Machine-learning estimates, not calculations

Task: estimate the surrogate r²SCAN+rVV10 result for a Fe(110)/YB-terminated aluminium diboride-structured YB$_{2}$(11$\bar{2}$1) stack (remark: this method has passed no lab check, and failed one on pairs that react).
Answer: separation work 4.1 J/m²